Machine-learning estimates, not calculations

Pb(001) on LaAlO3(10−10) (rhombohedral perovskite structure)
functional: ML-predicted r2SCAN+rVV10
remark: this method failed a lab check: a work of adhesion's change between two substrates
work of interfacial separation per unit area: 0.49 J/m²